Compound	Symmetry	Functional	me* [mₑ]
SrB2O3F2	P31m, no. 157	ML-r2SCAN meta-GGA	0.6
MnAs2Te4	C2/m	ML-r²SCAN+rVV10	0.3